Values estimated by a neural network for possibly hypothetical materials:

ML-r2SCAN run on LaSn in contact with a-ZrO2 (remark: a learned potential made the glass; this method failed a lab check) finished: EWF = 3.57 eV
ML-r2SCAN+rVV10 with HSE06 band edges run on NbN(100)/1L-GeSe contact (remark: this method failed a lab check) finished: Schottky barrier to the conduction band = 0.46 eV
ML-r2SCAN+rVV10 with HSE06 band edges run on ordered SiSe0.0625S1.9375 (space group C2, no. 5), antisite selenium on the silicon sublattice (Se_Si) (remark: further charges may be stable) finished: acceptor ionization energy (0/-1) = 2.13 eV
ML-RPBE run on CaSc3S4 (space group Cmmm, no. 65), (031) face finished: RPBE adsorption energy of H = 0.21 eV
ML-r2SCAN run on rubidium indium molybdate (space group Pnma, no. 62), temperature: 300 K finished: κ_L (isotopically pure) = 1.02 W/(m·K)
ML-r2SCAN+U run on K3Cu2CoF9 (space group P4/mmm, no. 123) finished: m_e* = 1.88 mₑ
ML-r2SCAN with HSE06's shift run on a-(Al2O3)0.74(Ga2O3)0.183(SiO2)0.077 (remark: a learned potential made the glass; this method failed a lab check) finished: estimated Tauc-plot optical bandgap = 4.77 eV
ML-HSE06 run on Sr3SbP (space group P2_1/c, no. 14) finished: estimated energy band gap = 1.38 eV
ML-r2SCAN+rVV10 with HSE06 band edges run on Au(111)/BaSO4(001) interface finished: Schottky barrier to the conduction band = 4.95 eV
ML-HSE06 run on Cs4P2Se6·4H2O (space group Pnnm, no. 58) finished: estimated energy band gap = 2.74 eV
ML-r2SCAN with HSE06 band edges run on Er5Ga3 contact on AlGaSb2(110) (remark: this method failed a lab check; 4f levels left out) finished: Schottky barrier to the conduction band = 0.26 eV
ML-r2SCAN run on a-Si0.59La0.41O1.283N0.341 (remark: a learned potential made the glass) finished: energy of formation per atom = -2.86 eV per atom
ML-r2SCAN run on ScPd2Ga on AlGaN2(0001) finished: interface energy E_int = 0.74 J m-2
ML-r2SCAN run on GdMg4MnAgAu8 (space group Immm, no. 71) finished: plasma frequency = 5.05 eV
ML-r2SCAN run on Ca2MgTeO6 (space group Fm-3m, no. 225) finished: high-frequency dielectric constant ε_∞ (r2SCAN) = 3.43
ML-r2SCAN run on CdSc4O7 (space group C2/c, no. 15) finished: isotopically pure average lattice thermal conductivity at 300 K (r2SCAN, BTE) = 5.1 W/(m·K)